ML estimates (not first-principles results)

compound, space group, system, method, specific surface energy [J/m2]
monoclinic Pt5AsSe3, "Pc, monoclinic", (001) slab, ML-r2SCAN, 0.67